# ML estimates for possibly hypothetical materials (not calculations)

[ML-DFT (r2SCAN)] Ti3Os2Zn (No. 164): bulk modulus = 208 GPa
[ML-r2SCAN+U] Gd2Zn2O5 (No. 123), (1 0 2) face: ionization energy = 5.08 eV
[ML-r2SCAN+U] La3MgAlO7 (No. 173), (11-20) face, from the bulk band edges: ionization energy = 4.21 eV
[ML-DFT (r2SCAN)] a-HfO2 with an In3Sn metal gate (remark: a learned potential made the glass; this method failed a lab check): effective work function = 4.03 eV
[ML-r2SCAN+rVV10] Na4ZrCBr12 (No. 162): estimated band gap = 2.33 eV
[ML-DFT (r2SCAN)] Al2InGa3Cu12Ge6 (No. 44): plasma frequency = 5.27 eV
[ML-r2SCAN+rVV10] RbPaSb2 (No. 187), 300 K: isotopically pure lattice thermal conductivity = 2.66 W/(m K)
[ML-DFT (r2SCAN)] Zr2Cu2Li3 (Cmcm): plasma frequency = 2.98 eV
[ML-r2SCAN+rVV10] amorphous Si88Mg8Al4 oxide (remark: a learned potential made the glass): density = 2.29 g/cm³
[ML-hybrid DFT (HSE06)] K6BaCdHgI12 (P-1): estimated band gap = 2.76 eV
[ML-r2SCAN+rVV10] Ba3Al3P5 (No. 167): estimated band gap = 1.79 eV
[ML-hybrid DFT (HSE06)] BaSrSi (Pnma), (011) surface, from the bulk band edges: ionization energy = 2.32 eV
[ML-r2SCAN+rVV10] PdCrSe3 (No. 148): estimated band gap = 0.00 eV
[ML-DFT (r2SCAN)] Dy4V3Co4Si (No. 6): shear modulus = 37.3 GPa
[ML-hybrid DFT (HSE06)] CuZnNi2O4 (I4/mcm): estimated band gap = 2.38 eV
[ML-hybrid DFT (HSE06)] (NH4)2C2O4·H2O (No. 18): estimated band gap = 5.65 eV